ML estimates (not calculations)

formula; symmetry; system; theory; remark; result
melt-quenched amorphous Ge0.75Ga0.16Zn0.09O1.83; -; -; ML-r2SCAN with HSE06's shift; "a learned potential made the glass; this method failed a lab check"; estimated Tauc band gap 4.13 eV
a-Fe0.81B0.13C0.06; -; -; ML-r²SCAN; "a learned potential made the glass; the modulus is about 15% above a fully relaxed glass's"; Young's modulus E 169 GPa
Ba2YMg2Ga5Se8S5; P-1; -; ML-r2SCAN+rVV10; without LO-TO splitting; highest Γ-point phonon frequency 395 cm⁻¹
AcPt3Pb3I2Cl19; R-3m; -; ML-r2SCAN+rVV10; -; effective hole mass 4.5 m0
BaP3; C2/m; Zn substituting for P; ML-r2SCAN+rVV10 with HSE06 band edges; further charges may be stable; trap level Et − Ev (1-/0) 0.55 eV
Im-3m V(100) on Fm-3m NaBr(100); -; -; ML-r2SCAN+rVV10 with HSE06 band edges; this method failed a lab check; electron Schottky barrier 0.59 eV
melt-quenched amorphous Te0.71Sb0.17P0.12; -; -; ML-r2SCAN+rVV10; a learned potential made the glass; energy of formation from the elements 0.09 eV atom⁻¹
β-Al0.75In0.5Ga0.75O3/β-In0.5Al1.5O3 heterojunction (substrate: β-Al1.25Ga0.75O3(010)); -; -; an ML model of a dielectric-dependent hybrid with spin–orbit coupling; this method failed a lab check; ΔEv (first layer relative to the second layer) 0.32 eV